Machine-learning estimates, not calculations

With surrogate HSE06, we obtain for a complex of an arsenic-on-carbon substitution and a cobalt-on-carbon substitution (AsC–CoC) in 3C-CSi (remark: shallow levels aren't counted) a transition level above valence band (+2/+1) of 0.84 eV.
With ML-estimated HSE06, we obtain for a complex of an aluminum interstitial and carbon at an interstitial site (Al<sub>i</sub>–C<sub>i</sub>) in wurtzite AlN (P6<sub>3</sub>mc, hexagonal) (remark: shallow levels aren't counted) a transition level above valence band (0/-1) of 4.63 eV.